* GaAs(110) contacted by Nb5Si3: ML-r2SCAN with HSE06 band edges (remark: this method failed a lab check) ΦBn 0.51 eV
* c-BN(110) contacted by V3Ir: ML-r2SCAN with HSE06 band edges (remark: this method failed a lab check) ΦBn 3.01 eV
* AlGaN2(0001) contacted by CuGa2: ML-r2SCAN with HSE06 band edges (remark: this method failed a lab check) ΦBn 1.92 eV
* BAs(110) contacted by Lu3Si5: ML-r2SCAN with HSE06 band edges (remark: this method failed a lab check) ΦBn 1.57 eV